Predictions of a model fitted to DFT for materials that may not exist (not calculations).

Crystal & Method & Remark & Work of separation [J/m²] \\
\hline
ZrS2(0001)/InGaAs2(100) [zincblende (110)], fit 2 & ML-r²SCAN+rVV10 & this method failed a lab check & 0.24 \\